The numbers that follow are not calculations or measurements: all are machine-learned estimates of what the specified method would give. Some random noise has been added.

At the ML-estimated r2SCAN level, the interfacial dopant segregation energy for an interstitial Zr atom at the interface that Si (100) forms with Zr2Ag (remark: an idealized interface) is -2.68 eV.
Property: relaxed work of separation; system: the Sn (100)/Hf-terminated SrHfO3 (101) junction incorporating B at a coverage of 1.12 ML (remark: this method failed a lab check: a work of adhesion's change between two substrates); ML-estimated r2SCAN+rVV10 value: about 0.9 J/m2.
The entry for single-layer MoSe2 with the Cl_Se substitutional defect sitting right next to the Au_Mo substitutional defect (remark: all defects neutral) records the ML-estimated HSE06 pairwise binding energy as 2.3 eV.
The binding energy (isolated defects minus complex) for neutral defects obtained with ML-estimated HSE06 for a vacancy of Si next to interstitial Li in zinc-blende SiGe (F-43m, an ordered alloy) is 1.8 eV.
The value we adopt for the ML-estimated HSE06 interstitial detachment energy (cost of moving the added interstitial far from the cluster, all species neutral) of an extra Cu atom between lattice sites bound to a single InV defect in diamond cubic silicon (Fd-3m) is 2.93 eV.
For a vacancy whose nearest neighbours include two Zn and two In in α-Ge, the total binding energy (fully separated minus clustered, neutral charge states throughout) expected from ML-estimated HSE06 is 4.03 eV.
With exchange and correlation described by ML-estimated HSE06, the binding energy (positive if they attract) (between neutral defects) for a defect pair of Cd on the La site and a vacancy on the O sublattice in A-La₂O₃ is about 4.35 eV.
For the F interstitial paired with a Co substitutional in Ge, the ML-estimated HSE06 E_b for neutral pair from neutral constituents (positive if bound) is about 1.5 eV.
The ML-estimated r2SCAN result for the relaxed work of separation (impurity left on the energetically preferred surface) of an interface holding H at a dose of 1.4e15 cm^-2 between Pt (001) and α-cristobalite-type SiO2 (101) (remark: not checked against measurements) is 0.1 J/m2.
The binding energy for neutral pair from neutral constituents (energy released on pairing) that ML-estimated HSE06 assigns to a complex of interstitial N and interstitial S in InGaZnO4 (#10, an ordered alloy) is 3.2 eV.
The ML-estimated r2SCAN impurity-modified work of separation for Bi (0001) bonded to W-terminated W2B (001) with Zr impurities at 1.4e15 cm⁻² in between (remark: not checked against measurements) is 2.2 J/m2.
The value we adopt for the ML-estimated HSE06 binding energy of the complex for neutral defects (isolated defects minus complex) of the chlorine-sulfur pair (Cl_N–Sᵢ) in BN (boron nitride) (F-43m) is 2.3 eV.
With the ML-estimated HSE06 functional, the binding energy (positive if they attract) (between neutral defects) for a complex of interstitial Ag and interstitial vanadium in alpha-quartz SiO2 works out to 0.2 eV.
